Properties predicted by machine learning for materials that may not exist (not calculations).

ML-r²SCAN+rVV10 run on I4/mmm Pt2Si(100) on Fm-3m Cu(100), fit 2 (remark: this method failed a lab check) finished: interfacial work of separation = 3.2 J/m²
ML-r²SCAN+rVV10 run on Pnma Na2S5(110) on P63/mmc WS2(0001) (remark: this method failed a lab check) finished: interfacial work of separation = 0.2 J/m²
ML-r²SCAN+rVV10 run on CaAgP(10-10)/MoSi2(001), fit 3 (remark: this method failed a lab check) finished: interfacial work of separation = 2.2 J/m²
ML-r²SCAN+rVV10 run on Pm-3m ScAl3(110) on Pnma Tl2BeF4(100) (remark: this method failed a lab check) finished: interfacial work of separation = 1.1 J/m²